A fitted model's guesses for known or invented materials (not calculations).

crystal & method & remark & result \\
\hline
Si/a-Ta0.8Sr0.2O2.2 interface & ML-r2SCAN with hybrid band edges & a learned potential made the glass; this method failed a lab check & CBO (Ta0.8Sr0.2O2.2 − Si) 0.84 eV \\
InAlAs2/a-Ga2Zr2O7 interface & ML-r2SCAN with hybrid band edges & a learned potential made the glass; this method failed a lab check & CBO (Ga2Zr2O7 − InAlAs2) 1.01 eV \\
monolayer WSe2/a-Dy2Si2O7 interface & ML-r2SCAN with hybrid band edges & a learned potential made the glass; this method failed a lab check; 4f levels left out & CBO (Dy2Si2O7 − WSe2) 2.15 eV \\
SiGe3/a-Ti0.6Sr0.4O1.6 interface & ML-r2SCAN with hybrid band edges & a learned potential made the glass; this method failed a lab check & CBO (Ti0.6Sr0.4O1.6 − SiGe3) 1.67 eV \\
GaN/a-Dy0.6In0.4O1.5 interface & ML-r2SCAN with hybrid band edges & a learned potential made the glass; this method failed a lab check; 4f levels left out & CBO (Dy0.6In0.4O1.5 − GaN) -0.27 eV \\
4H-SiC/a-Zr0.8Ga0.2O1.9 interface & ML-r2SCAN with hybrid band edges & a learned potential made the glass; this method failed a lab check & CBO (Zr0.8Ga0.2O1.9 − 4H-SiC) 0.42 eV \\
4H-SiC/a-Al0.5Sc0.5O0.91N0.39 interface & ML-r2SCAN with hybrid band edges & a learned potential made the glass; this method failed a lab check & CBO (Al0.5Sc0.5O0.91N0.39 − 4H-SiC) 0.56 eV \\
4H-SiC/a-Nb0.6In0.4O2.1 interface & ML-r2SCAN with hybrid band edges & a learned potential made the glass; this method failed a lab check & CBO (Nb0.6In0.4O2.1 − 4H-SiC) -0.46 eV \\
4H-SiC/a-P0.8Sc0.2O2.3 interface & ML-r2SCAN with hybrid band edges & a learned potential made the glass; this method failed a lab check & CBO (P0.8Sc0.2O2.3 − 4H-SiC) 4.20 eV \\
GaN/a-Ca2B2O5 interface & ML-r2SCAN with hybrid band edges & a learned potential made the glass; this method failed a lab check & CBO (Ca2B2O5 − GaN) 2.64 eV \\
Ge/a-AlDyO3 interface & ML-r2SCAN with hybrid band edges & a learned potential made the glass; this method failed a lab check; 4f levels left out & CBO (AlDyO3 − Ge) 2.83 eV \\
GaN/a-Ga2Zn2O5 interface & ML-r2SCAN with hybrid band edges & a learned potential made the glass; this method failed a lab check & CBO (Ga2Zn2O5 − GaN) -0.02 eV \\